Wherever a method is named below, the value is a machine-learned estimate of what it would give, not a calculation or measurement. Some random noise has been added.

The ML-hybrid DFT (HSE06) number for the binding energy (positive if they attract) (between neutral defects) of a vacancy of N next to interstitial vanadium in wurtzite AlN (P63mc) is about 2.88 eV.
At the ML-hybrid DFT (HSE06) level, the binding energy of the complex for neutral pair from neutral constituents (positive means attraction) for a chromium–titanium defect pair (Cr_i–Ti_i) in B3 AlAs is about 1.36 eV.
Property: binding energy (positive if they attract) (between neutral defects); system: interstitial S next to interstitial Zr in wurtzite BeO (P63mc); ML-hybrid DFT (HSE06) value: 6.2 eV.
In this work, the pair binding energy (energy released on pairing) for neutral defects for the Sc-Cr pair (Sc_{i}–Cr_{i}) in θ-Al2O3 at the ML-hybrid DFT (HSE06) level is about 1.0 eV.
Entry for a zirconium–fluorine defect pair (Zr_Cd–F_i) in zinc-blende cadmium(II) telluride (F-43m, no. 216): ML-hybrid DFT (HSE06) E_bind for neutral pair from neutral constituents (> 0 is attractive) = 3.01 eV.
Applied to Cl on the O site next to a Si monovacancy in Si₂N₂O (Cmc2₁, #36), ML-hybrid DFT (HSE06) gives the binding energy (energy cost of separating the pair) for neutral defects as 7.0 eV.
We report the ML-hybrid DFT (HSE06) association energy (isolated defects minus complex) for neutral pair from neutral constituents for Cr(i)–P(O) in beta-Ga2O3 as about 2.6 eV.
